Estimates for ideal, clean interfaces

Q: What does ML-r2SCAN+rVV10 give for Fm-3m PaN(100) on Fm-3m Ca(111)?
A: The work of interfacial separation is 1.2 J m-2.

Q: What does ML-r2SCAN+rVV10 give for the Cu3Au-type NbIr3(110)/body-centered cubic Na(100) interface?
A: The work of interfacial separation is 2.1 J m-2.

Q: What does ML-r2SCAN+rVV10 give for the layered hexagonal MgMoN2(10-10)/orthorhombic RuP2(010) interface?
A: The work of interfacial separation is 2 J m-2.

Task: estimate the ML-r2SCAN+rVV10 result for the tetragonal CuAl2(211)/cubic La(111) interface.
Answer: work of interfacial separation 2.6 J m-2

Task: estimate the ML-r2SCAN+rVV10 result for the hexagonal CaIn2P2(0001)/monoclinic ZnSiO3(100) interface.
Answer: work of interfacial separation 1.2 J m-2

Q: What does ML-r2SCAN+rVV10 give for the chalcopyrite CuAlTe2(110)/tetragonal CdSnP2(110) interface?
A: The work of interfacial separation is 1.3 J m-2.

Task: estimate the ML-r2SCAN+rVV10 result for the tetragonal Sn(100)/rhombohedral InF3(0001) interface (remark: this method failed a lab check: work of separation).
Answer: work of interfacial separation 0.5 J m-2

Task: estimate the ML-r2SCAN+rVV10 result for Fm-3m YSb(100) on Fm-3m PbS(100) (remark: this method failed a lab check: work of separation).
Answer: work of interfacial separation 1.2 J m-2